Estimated by a model fitted to DFT

We ran ML-r2SCAN+rVV10 on titanium disilicide (001) (Cmcm) grown on barium orthoplumbate (110) (I4/mmm) (remark: this method failed a lab check: work of separation) and found that its W_sep is 2.29 J/m^2.
When indium(110) (I4/mmm) grown on NbRu(110) (P4/mmm) is calculated with ML-r2SCAN+rVV10, the W_sep is 2.8 J/m^2.
We ran ML-r2SCAN+rVV10 on R-3m HgIn(11-20) on P63/mmc Ti2InN(10-10) and found that its W_sep is 1.4 J/m^2.
When Ir3Si(001) (I4/mcm) grown on CaMg2As2(0001) (P-3m1) is calculated with ML-r2SCAN+rVV10 (remark: this method failed a lab check: work of separation), the W_sep is 2.17 J/m^2.
When nickel nitride (10-11) (P6322) grown on gold(111) (Fm-3m) is calculated with ML-r2SCAN+rVV10, the W_sep is 3.16 J/m^2.
When Y5Ge3(10-10) (P63/mcm) grown on zirconium(0001) (P63/mmc) is calculated with ML-r2SCAN+rVV10, the W_sep is 2.92 J/m^2.
When lanthanum(111) in contact with dimolybdenum carbide (110) is calculated with ML-r2SCAN+rVV10 (remark: this method has passed no lab check, and failed one on pairs that react), the W_sep is 3.34 J/m^2.
We ran ML-r2SCAN+rVV10 on YPt3(100) (Pm-3m) grown on lithium antimonide (100) (Fm-3m) (remark: this method failed a lab check: work of separation) and found that its W_sep is 2.76 J/m^2.
We ran ML-r2SCAN+rVV10 on Bi4Se3(0001) (R-3m) grown on calcium hydride bromide (001) (P4/nmm) (remark: this method failed a lab check: work of separation) and found that its W_sep is 0.24 J/m^2.
When beryllium sulfide (100) (F-43m) grown on sodium iodide (100) (Fm-3m) is calculated with ML-r2SCAN+rVV10, the W_sep is 0.36 J/m^2.
When manganese aluminum (201) (P4/mmm) grown on gallium(III) selenide (010) (Cc) is calculated with ML-r2SCAN+rVV10 (remark: this method failed a lab check: work of separation), the W_sep is 1.43 J/m^2.
We ran ML-r2SCAN+rVV10 on LaCuO3(10-14) (R-3c) grown on tantalum monoboride (001) (Cmcm) and found that its W_sep is 4.51 J/m^2.
When rhodium(111) (Fm-3m) grown on B13C2(0001) (R-3m) is calculated with ML-r2SCAN+rVV10, the W_sep is 4.65 J/m^2.
We ran ML-r2SCAN+rVV10 on AlInP2(001) (P-4m2) [zincblende (100)] grown on zinc germanium arsenide (100) (I-42d) and found that its W_sep is 2.37 J/m^2.
When BST50(110) (I4mm) [perovskite (100)] grown on InGaN2(100) (Pmc21) [wurtzite (11-20)] is calculated with ML-r2SCAN+rVV10, the W_sep is 2.68 J/m^2.
When cadmium diphosphide (010) (Pna21) grown on strontium yttrium oxide (001) (Pnma) is calculated with ML-r2SCAN+rVV10, the W_sep is 0.79 J/m^2.
We ran ML-r2SCAN+rVV10 on ruthenium aluminide (100) (Pm-3m) grown on LaAsTe(100) (Pnma) (remark: this method failed a lab check: work of separation) and found that its W_sep is 3.13 J/m^2.
When YAg(110) (Pm-3m) grown on Ag2BaGeS4(100) (I-42m) is calculated with ML-r2SCAN+rVV10 (remark: this method failed a lab check: work of separation), the W_sep is 1.72 J/m^2.
We ran ML-r2SCAN+rVV10 on scandium trialuminide (100) (Pm-3m) grown on lanthanum lutetium oxide (001) (Pnma) (remark: this method failed a lab check: work of separation) and found that its W_sep is 1.71 J/m^2.
We ran ML-r2SCAN+rVV10 on Fm-3m Ag(110) on R-3m NaHF2(11-20) (remark: this method failed a lab check: work of separation) and found that its W_sep is 0.39 J/m^2.
We ran ML-r2SCAN+rVV10 on Pm-3m HoTl(110) on P63/mcm Nb5N6(0001) and found that its W_sep is 2.53 J/m^2.
When P63/mmc Tc(10-11) on Fd-3m Si(100) is calculated with ML-r2SCAN+rVV10 (remark: this method failed a lab check: work of separation), the W_sep is 3.57 J/m^2.
When Ni2In3(10-10) (P-3m1) grown on LaCu2(10-11) (P6/mmm) is calculated with ML-r2SCAN+rVV10, the W_sep is 2.43 J/m^2.
When iron(II,III) oxide (111) (Fd-3m) grown on LaPd3(111) (Pm-3m) is calculated with ML-r2SCAN+rVV10, the W_sep is 2.95 J/m^2.
We ran ML-r2SCAN+rVV10 on cobalt(110) (Fm-3m) grown on PdCoO2(0001) (R-3m) and found that its W_sep is 4.64 J/m^2.
When Fm-3m TbAs(100) on Fm-3m ThGe(100) is calculated with ML-r2SCAN+rVV10, the W_sep is 1.76 J/m^2.
We ran ML-r2SCAN+rVV10 on iridium oxide (101) (P42/mnm) grown on scandium trialuminide (110) (Pm-3m) and found that its W_sep is 4.47 J/m^2.
When P63/mmc Hf3Al3C5(0001) on Pm-3m YbHg(111) is calculated with ML-r2SCAN+rVV10, the W_sep is 2.26 J/m^2.
When ErMg(110) (Pm-3m) grown on magnesium(10-10) (P63/mmc) is calculated with ML-r2SCAN+rVV10, the W_sep is 1.77 J/m^2.
When diyttrium carbide (0001) (R-3m) grown on magnesium heptaboride (001) (Imma) is calculated with ML-r2SCAN+rVV10 (remark: this method failed a lab check: work of separation), the W_sep is 2.79 J/m^2.
When VIr3(110) (Pm-3m) grown on tungsten(111) (Im-3m) is calculated with ML-r2SCAN+rVV10, the W_sep is 6.52 J/m^2.
We ran ML-r2SCAN+rVV10 on Nb3Te(111) (Pm-3n) grown on IrGe4(10-10) (P3121) and found that its W_sep is 3.46 J/m^2.